Machine-learning estimates, not calculations

V(C)-mediated H(C) diffusion in SiC (space group F-43m) (3C, q=-1) was studied in surrogate r2SCAN, where its migration barrier equals 3.38 eV.